{"compound": "KPd3O10As2", "space_group": "P213", "method": "ML-r²SCAN", "C11 [GPa]": 152}
{"compound": "Al3BiSrO7", "space_group": "Cmm2", "method": "ML-r²SCAN", "C11 [GPa]": 172}
{"compound": "AgCa3Sr", "space_group": "Cm", "method": "ML-r²SCAN", "C11 [GPa]": 31}
{"compound": "Al3Sc7", "space_group": "C2/m", "method": "ML-r²SCAN", "C11 [GPa]": 119}
{"compound": "Zn2Ir4MnTi", "space_group": "P4/mmm", "method": "ML-r²SCAN", "C11 [GPa]": 409}
{"compound": "NbB12", "space_group": "Fm-3m", "method": "ML-r²SCAN", "C11 [GPa]": 524}
{"compound": "Al6Rh4FeLi", "space_group": "P4/mmm", "method": "ML-r²SCAN", "C11 [GPa]": 302}
{"compound": "La2NiPt4Si3", "space_group": "P-4m2", "method": "ML-r²SCAN", "C11 [GPa]": 210}
{"compound": "Ca16CdSi7Ir16", "space_group": "P-3", "method": "ML-r²SCAN", "C11 [GPa]": 156}
{"compound": "Co3Ga2Sn", "space_group": "P-3", "method": "ML-r²SCAN", "C11 [GPa]": 239}
{"compound": "Cu2As2S5", "space_group": "C2/m", "method": "ML-r2SCAN+rVV10", "C11 [GPa]": 62}
{"compound": "Ga2CuMgPt", "space_group": "Pbam", "method": "ML-r²SCAN", "C11 [GPa]": 169}
{"compound": "Bi10V20Sc12B3", "space_group": "P-3", "method": "ML-r²SCAN", "C11 [GPa]": 159}
{"compound": "Zr2MnSe4", "space_group": "C2/m", "method": "ML-r²SCAN", "C11 [GPa]": 105}
{"compound": "ZnZrY4As6", "space_group": "P6/mmm", "method": "ML-r²SCAN", "C11 [GPa]": 154}
{"compound": "Ag2Mg7", "space_group": "C2/m", "method": "ML-r²SCAN", "C11 [GPa]": 79}
{"compound": "Pd2Ir3Ta", "space_group": "P-3m1", "method": "ML-r²SCAN", "C11 [GPa]": 498}
{"compound": "Ge10H8HfO6", "space_group": "C2/c", "method": "ML-r2SCAN+rVV10", "C11 [GPa]": 41}
{"compound": "Re3Ta3Ti2N12", "space_group": "P-62m", "method": "ML-r²SCAN", "C11 [GPa]": 536}
{"compound": "Ga2Zn9Ca3", "space_group": "Immm", "method": "ML-r²SCAN", "C11 [GPa]": 110}
{"compound": "Pr3Mn2P3O14", "space_group": "R-3m", "method": "ML-r2SCAN+U", "C11 [GPa]": 215}
{"compound": "GaNa2KO3", "space_group": "Pnma", "method": "ML-r²SCAN", "C11 [GPa]": 105}
{"compound": "Mg2Pd4SbAl", "space_group": "R-3m", "method": "ML-r²SCAN", "C11 [GPa]": 203}
{"compound": "Y6FeGe2S14", "space_group": "P3", "method": "ML-r²SCAN", "C11 [GPa]": 114}